Mn2Y3SbS8 (R-3m) by ML-HSE06 → estimated band gap 1.92 eV
Ba3LaAlGeO8 (P-1) by ML-r2SCAN → estimated band gap 4.75 eV
ZrGeO (1 1 0) surface (P4/nmm) by ML-r2SCAN → surface energy 1.11 J/m²
Sr2VIrO6 (P1) by ML-r2SCAN+U (remark: without LO-TO splitting) → top optical phonon 770 cm⁻¹
amorphous Si47N23C16B14 (ρ = 2.835 g/cm³) by ML-r2SCAN (remark: a learned potential made the glass) → static dielectric constant 14.0
ZnSn2Sb2 (R-3m) by ML-r2SCAN+rVV10 → bulk modulus 51.6 GPa
Li2RuTeO6 (11-23) surface (R3) by ML-r2SCAN → surface energy 1.05 J/m²
KNbO3 (Pnma), neutral V_K center, potassium-rich environment by ML-r2SCAN → defect formation energy 5.17 eV
SrZnFeF7 (P2_1/c) by ML-r2SCAN+U → estimated band gap 3.60 eV
a-Sc0.7Zr0.3O1.2P0.3/4H-SiC by ML-r2SCAN with hybrid band edges (remark: a learned potential made the glass; this method failed a lab check) → electron barrier 0.19 eV
Th6Mn5W4N20 (I4/mmm) by ML-r2SCAN → shear modulus 116 GPa
P-4m2 InGaSb2(100) [zincblende (110)] on Ia-3 Dy2O3(110) by ML-r2SCAN+rVV10 with HSE06 band edges (remark: 4f levels left out) → valence offset (film less substrate) 2.84 eV
amorphous Ge27Sb51Se22 (at.%) by ML-r2SCAN+rVV10 (remark: a learned potential made the glass) → Young's modulus 34.8 GPa
cubic dysprosium dihydride (111)/cubic gallium arsenide (110) by ML-r2SCAN+rVV10 with HSE06 band edges (remark: this method failed a lab check; 4f levels left out) → electron barrier 0.61 eV
Cd2Sb2O7 (Imma) by ML-r2SCAN (remark: without LO-TO splitting) → top optical phonon 821 cm⁻¹
La2Co3BO9 (P4mm) by ML-r2SCAN, quasi-harmonic to first order → mean linear thermal expansion at 300 K by r2SCAN 8.4 10⁻⁶/K
In0.125Al0.875As/ZnS0.3125Se0.5Te0.1875 on Ge(110) by ML-HSE06 with spin–orbit coupling (remark: this method failed a lab check) → hole barrier from the first layer into the second 0.43 eV
Hg3GeAs2Br18 (R3) by ML-r2SCAN → electronic permittivity by r2SCAN 4.47
LaMgMn4Ir6 (R-3) by ML-r2SCAN → plasma frequency 2.20 eV
Os3Al2Ge2Sn (P-4n2), temperature: 300 by ML-r2SCAN → mean lattice thermal conductivity with one isotope of each element at 300 K by the Boltzmann equation in r2SCAN 1.83 W/(m K)
solid solution of scandium in copper at a temperature of 650 K by ML-r2SCAN → free energy of segregation to grain boundaries -0.81 eV
amorphous Y0.9Si0.1O1.33N0.15 on monolayer MoTe2 by ML-r2SCAN with hybrid band edges (remark: a learned potential made the glass; this method failed a lab check) → electron barrier 2.76 eV
Sn (I4_1/amd), dilute S solute by ML-r2SCAN → heat of solution from its element 0.02 eV
amorphous Ge32Se26S42 (at.%) by ML-r2SCAN (remark: a learned potential made the glass) → static dielectric constant 7.30